Q: What does ML-HSE06 give for NaScSn$_{2}$F$_{8}$ [P$\bar{1}$]?
A: The estimated band gap is 4.8 eV.

Task: estimate the ML-HSE06 result for Si$_{24.1}$Ta$_{11.3}$O$_{40.7}$N$_{23.9}$ glass (remark: a learned potential made the glass).
Answer: estimated gap with tail states 3.3 eV

Q: What does ML-r2SCAN give for magnesium dissolved at low concentration in Ga [Fm$\bar{3}$m]?
A: The heat of solution from its element is -0.1 eV.

Task: estimate the ML-r2SCAN result for MgSi$_{4}$Pt$_{5}$ [P4/mmm].
Answer: formation energy -0.6 eV/atom

Task: estimate the ML-r2SCAN+U and HSE06 result for clinopyroxene MnGeO$_{3}$.
Answer: static dielectric constant 9

Task: estimate the ML-r2SCAN+U+rVV10 result for NiHfCl6 [Amm2].
Answer: mean electron effective mass 10 m_e

Task: estimate the ML-RPBE result for the (101) Nb$_{8}$AlSb$_{5}$ surface [I422].
Answer: adsorption energy of OH by RPBE -1.4 eV

Task: estimate the ML-r2SCAN+rVV10 with HSE06 band edges result for Pm-3m YPd3(100) on P41212 TeO2(101) (remark: this method failed a lab check).
Answer: electron barrier 1.4 eV

Task: estimate the ML-r2SCAN+rVV10 result for a DyNiSb(110) (F$\bar{4}$3m)/4H SiC(10$\bar{1}$0) junction (remark: this method failed a lab check).
Answer: work of separation 2.6 J/m²

Task: estimate the ML-r2SCAN result for BaCrS3 [Cm].
Answer: shear modulus 19 GPa

Q: What does ML-r2SCAN give for the (110) Mg$_{2}$Zr$_{3}$Pa$_{2}$Be$_{8}$N$_{13}$ surface [P4/nbm]?
A: The work function is 2.5 eV.

Task: estimate the ML-r2SCAN result for HfTi3N [Cm].
Answer: bulk modulus 144 GPa